| Crystal | Functional | Interface dipole [eV] |
|---|---|---|
| Fd-3m Si(100) on Ia-3 Lu2O3(110) | ML-r²SCAN+rVV10 | 2.7 |
| R32 Ni3S2(10-11) on Fm-3m Rb2Se(110) | ML-r²SCAN+rVV10 | 2.1 |
| I41md NbP(001) on P-6m2 InSe(0001) | ML-r²SCAN+rVV10 | -0.9 |
| cubic Pd3Sn (111)/rhombohedral NaTmS2 (10-14) | ML-r²SCAN+rVV10 | 1.2 |
| F-43m SiC(110) on P42/mnm MgSb2O6(100) | ML-r²SCAN+rVV10 | -0.8 |
| orthorhombic LaOS (110)/cubic GaAs (100), lattice match 2 | ML-r²SCAN+rVV10 | -1.8 |
| trigonal CaMg2Bi2 (10-11)/hexagonal BN (0001) | ML-r²SCAN+rVV10 | 0.6 |
| cubic ScNi2 (111)/tetragonal Pr2O2Te (101) | ML-r²SCAN+rVV10 | 2.7 |